Machine-learning estimates, not calculations

Within surrogate DFT-HSE06, Fe_Al-Si_Al in alpha-aluminum oxide (remark: shallow levels aren't counted) is found to have an ε(+1/0) − Ev of 3.72 eV.
F_O-Se_O in m-hafnia was studied in ML-estimated DFT-HSE06 (remark: shallow levels aren't counted), where its ε(+1/-1) − Ev equals 5.29 eV.
Vacancy-mediated Lu diffusion on the C sublattice in SiC (silicon carbide) (P6₃mc) (4H, triply positive) was studied in surrogate DFT-r2SCAN, where its migration barrier equals 5.51 eV.
Within ML-predicted DFT-HSE06, Ba on Zr's site next to Fe on Zr's site in monoclinic ZrO2 (P21/c) (remark: shallow levels aren't counted) is found to have an Ec − ε(-3/-4) of 1.36 eV.